Surrogate-model predictions

## silicon, As on Si's site next to interstitial Cu
ML-predicted HSE06 results
complex binding energy with E_F at the conduction band's bottom: 0.43 eV

## hexagonal GaN, complex of one Lu atom in place of a host Ga atom and one Ti atom in place of a host Ga atom at nearest-neighbour separation
ML-estimated HSE06 results
stabilization energy of the pair in Lu_Ga(0) + Ti_Ga(+1) → Lu_Ga–Ti_Ga(+1): 0.15 eV